| Compound | Space group | Case | Method | Activation energy for migration [eV] |
|---|---|---|---|---|
| BaCd18Zn17Se36 | I-42m | Cd migration by the interstitial mechanism, charge: 1, path: the easiest | ML-r²SCAN on a learned potential's paths | 0.6 |
| La$_3$BiO$_6$ | Ia-3 | oxygen vacancy (V$_{\mathrm{O}}$) diffusion, ion charge: -2, path: the easiest | ML-r²SCAN on a learned potential's paths | 0.8 |
| EuGd2S4 | I-42d | Eu migration by the vacancy mechanism, charge: 1, path: the easiest | ML-r²SCAN on a learned potential's paths | 2.0 |
| SrMoSe$_4$ | I4$_1$/a | strontium vacancy (V$_{\mathrm{Sr}}$) diffusion, ion charge: 2, path: the easiest | ML-HSE06 on a learned potential's paths | 1.2 |
| MnAlAg | P4/nmm | manganese vacancy (V$_{\mathrm{Mn}}$) diffusion, path: the easiest | ML-r²SCAN on a learned potential's paths | 1.0 |
| wolframite-type ZnWO$_4$ | - | zinc vacancy (V$_{\mathrm{Zn}}$) diffusion, ion charge: 2, path: the easiest | ML-r²SCAN on a learned potential's paths | 1.3 |
| Ti$_2$B$_7$ | Pbam | boron vacancy (V$_{\mathrm{B}}$) diffusion, path: the easiest | ML-r²SCAN on a learned potential's paths | 0.9 |
| BeZn$_{14}$Hg$_3$Se$_{18}$ | I-4m2 | Zn$_{\mathrm{i}}$ diffusion, ion charge: 2, path: the easiest | ML-r²SCAN on a learned potential's paths | 0.7 |
| Cd$_5$Al$_4$S$_{11}$ | C2 | Al$_{\mathrm{i}}$ diffusion, ion charge: 2, path: the easiest | ML-r²SCAN+rVV10 on a learned potential's paths | 1.3 |
| AlN | P6$_3$mc | aluminum vacancy (V$_{\mathrm{Al}}$) diffusion, ion charge: 3, path: the easiest | ML-r²SCAN on a learned potential's paths | 2.2 |
| NiRuF$_6$ | Cmce | fluorine vacancy (V$_{\mathrm{F}}$) diffusion, ion charge: -1, path: the easiest | ML-HSE06 on a learned potential's paths | 0.7 |
| orthorhombic AuMn$_{2}$N | Pmmn | V$_{\mathrm{N}}$ migration, path: the easiest | ML-r²SCAN on a learned potential's paths | 1.9 |
| V$_5$As$_4$ | I4/m | vanadium vacancy (v$_{\mathrm{V}}$) diffusion, path: the easiest | ML-r²SCAN on a learned potential's paths | 2.4 |
| La$_5$ScIr$_4$ | P4/mmm | La$_{\mathrm{i}}$ diffusion, path: the easiest | ML-r²SCAN on a learned potential's paths | 0.4 |
| La$_8$Rh$_2$IrPt | P2/m | rhodium vacancy (V$_{\mathrm{Rh}}$) diffusion, path: the easiest | ML-r²SCAN on a learned potential's paths | 1.6 |
| LiTlCd2Se4 | I-42m | Se migration by the interstitial mechanism, path: the easiest | ML-r²SCAN+rVV10 on a learned potential's paths | 0.3 |
| TiIr$_3$O$_8$ | Immm | oxygen vacancy (V$_{\mathrm{O}}$) diffusion, ion charge: -2, path: the easiest | ML-r²SCAN on a learned potential's paths | 2.5 |
| Ba$_2$GeO$_4$ | Pnma | barium vacancy (V$_{\mathrm{Ba}}$) diffusion, ion charge: 2, path: the easiest | ML-r²SCAN on a learned potential's paths | 1.4 |
| FrPaO3 | Pm-3m | O migration by the vacancy mechanism, charge: -2, path: the easiest | ML-r²SCAN on a learned potential's paths | 0.8 |
| LuAl2 | Fddd | Al migration by the vacancy mechanism, path: the easiest | ML-r²SCAN on a learned potential's paths | 0.6 |
| Sr$_2$Ta$_2$O$_7$ | Fd-3m | Sr$_{\mathrm{i}}$ diffusion, ion charge: 2, path: the easiest | ML-r²SCAN on a learned potential's paths | 1.4 |
| Sr6TaO8 | Fm-3m | O migration by the interstitial mechanism, path: the easiest | ML-r²SCAN on a learned potential's paths | 1.0 |
| Zr | Pmma | Zr migration by the vacancy mechanism, path: the easiest | ML-r²SCAN on a learned potential's paths | 0.5 |
| M-GdNbO$_4$ | - | oxygen vacancy (V$_{\mathrm{O}}$) diffusion, ion charge: -2, path: the easiest | ML-r²SCAN on a learned potential's paths | 0.6 |
| TlNb3O8 | Immm | Tl migration by the vacancy mechanism, charge: 2, path: the easiest | ML-r²SCAN on a learned potential's paths | 1.2 |
| Mg2Mo3O8 | P63mc | Mg migration by the vacancy mechanism, charge: 2, path: the easiest | ML-HSE06 on a learned potential's paths | 1.1 |
| Y$_2$Te$_3$ | Fddd | tellurium vacancy (V$_{\mathrm{Te}}$) diffusion, ion charge: -2, path: the easiest | ML-HSE06 on a learned potential's paths | 1.7 |
| Ba$_3$SmRhO$_6$ | R-3c | barium vacancy (V$_{\mathrm{Ba}}$) diffusion, ion charge: 2, path: the easiest | ML-HSE06 on a learned potential's paths | 1.6 |
| orthorhombic NiY$_{2}$RaO$_{5}$ | Immm | V$_{\mathrm{Ra}}$ migration, ion charge: 2, path: the easiest | ML-HSE06 on a learned potential's paths | 2.3 |
| rutile-type TeO$_2$ | - | oxygen vacancy (V$_{\mathrm{O}}$) diffusion, path: the easiest | ML-r²SCAN+U on a learned potential's paths | 0.7 |
| Pt$_2$Sn | I4/mmm | Pt$_{\mathrm{i}}$ diffusion, path: the easiest | ML-r²SCAN on a learned potential's paths | 0.9 |
| YTaO$_4$ | C2/c | yttrium vacancy (V$_{\mathrm{Y}}$) diffusion, ion charge: 3, path: the easiest | ML-r²SCAN on a learned potential's paths | 3.0 |